Estimated by a model fitted to DFT

ML-predicted r2SCAN+rVV10 gives a film of TaAs(101) (I4_1md) on CrB(010) (Cmcm) an interfacial work of separation of 4.07 J/m2.
ML-predicted r2SCAN+rVV10 predicts that a film of LaTe(100) (Fm-3m) on TiB2(10-11) (P6/mmm) has an interfacial work of separation of 1.62 J/m2.